Estimates from a network trained on simulations for real and hypothetical materials:

Tl2ZnO2 in Ibam was studied in ML-r2SCAN+rVV10, where its bulk modulus equals 33.2 GPa.